crystal & space group & case & method & remark & result \\
\hline
BaMg$_3$CrO$_{12}$V$_2$ & C2/m, #12 & - & ML-r2SCAN+rVV10 & - & elastic shear modulus 37 GPa \\
amorphous Mg54B46 oxynitride with 30% N & - & - & ML-DFT (r2SCAN) & a learned potential made the glass & dielectric constant κ (static) 8 \\
Hg$_4$OF$_6$ & P6$_3$mc, #186 & - & ML-DFT (r2SCAN) & without LO-TO splitting & highest-frequency Γ mode without LO–TO splitting 493 cm^-1 \\
Au$_{19}$Co$_4$Al$_5$ & Immm, #71 & - & ML-DFT (r2SCAN) & - & formation energy -0.1 eV atom⁻¹ \\
CaScS$_2$O$_8$ (100) surface & Pnma, #62 & - & ML-r2SCAN+U & - & surface energy γ 0.4 J m-2 \\
Cu$_3$Nb$_2$Y$_6$Si$_2$O$_{20}$ & Pm, #6 & 300 K & ML-DFT (r2SCAN) & - & isotopically pure lattice thermal conductivity 1.8 W/(m K) \\
glassy SiBCN (atomic ratio Si:B:C:N = 54:28:14:4, mass density 2.042 g cm⁻³) & - & - & ML-r2SCAN+rVV10 & a learned potential made the glass & formation energy per atom (E$_{form}$) 0.3 eV atom⁻¹ \\
junction between In$_x$Ga$_{1-x}$As (x = 0.625) and AlP (substrate: In$_{0.25}$Al$_{0.75}$As(001)) & - & - & ML-HSE06 with spin–orbit coupling & this method failed a lab check & valence band offset E$_v$(first layer) − E$_v$(second layer) 0.9 eV \\
HgAlGeO$_5$H & P2$_1$, #4 & - & ML-DFT (r2SCAN) & - & electronic dielectric permittivity ε$_{el}$ (r2SCAN meta-GGA) 3.9 \\
In$_2$GeSe & I$\bar{4}$2d, #122 & - & ML-hybrid DFT (HSE06) & - & predicted energy band gap 0.5 eV \\
Bi2GeO5 & Pnma & at 300 K & ML-DFT (r2SCAN) & - & isotopically pure lattice thermal conductivity 1.5 W/(m K) \\
Au$_8$Sn$_8$Ga$_3$ScBa$_2$ & I4/m, #87 & - & ML-DFT (r2SCAN) & - & predicted energy band gap 0.0 eV \\
Al$_3$RhNi$_2$La$_3$ & P$\bar{6}$2m, #189 & - & ML-DFT (r2SCAN) & - & elastic shear modulus 28 GPa \\
HfY$_5$N$_4$ & P$\bar{1}$, #2 & - & ML-DFT (r2SCAN) & - & Drude plasma energy ħΩ_p 2.5 eV \\
Mg2BeSrTe4 & I-4 & (100) surface & ML-RPBE & - & E$_{ads}$(H) from RPBE 1.1 eV \\
Zn2GaPN4 & I-4 & interstitial H, in the growth that favours it most & ML-r2SCAN with HSE06 band edges & further charges may be stable & defect formation enthalpy with the Fermi energy at midgap 1.7 eV \\
junction between La$_x$Bi$_{1-x}$InO$_3$ (x = 0.5) and Sr$_x$Pb$_{1-x}$SnO$_3$ (x = 0.5) (substrate: PrScO$_3$(001)) & - & - & an ML model of a dielectric-dependent hybrid with spin–orbit coupling & this method failed a lab check & valence band offset E$_v$(first layer) − E$_v$(second layer) 0.3 eV \\
Cu2GaS3 & Pnma & (011) surface & ML-DFT (r2SCAN) & - & surface energy γ 0.5 J m-2 \\
RbCaBr$_3$ (rubidium calcium bromide) & Pnma, #62 & (010) face, from the bulk band edges & ML-hybrid DFT (HSE06) & - & ionisation energy 7.2 eV \\
CuAuIn2S4 & Fmm2 & Sn on In's site & ML-hybrid DFT (HSE06) & further charges may be stable & (0/+) donor level above the valence band 1.4 eV \\
AlAs/GaAs0.3125P0.6875 on GaAs(001) & - & - & ML-HSE06 with spin–orbit coupling & this method failed a lab check & conduction band offset E$_c$(second layer) − E$_c$(first layer) 0.1 eV \\
AgCuY$_4$ & Fmm2, #42 & - & ML-DFT (r2SCAN) & - & intrinsic resistivity at 300 K 113 micro-ohm cm \\
CuNiTeS & R3m, #160 & - & ML-hybrid DFT (HSE06) & - & predicted energy band gap 0.0 eV \\
B$_3$N$_3$H$_2$ (013) surface & Pmmn, #59 & - & ML-r2SCAN+rVV10 & - & ionisation energy 5.9 eV \\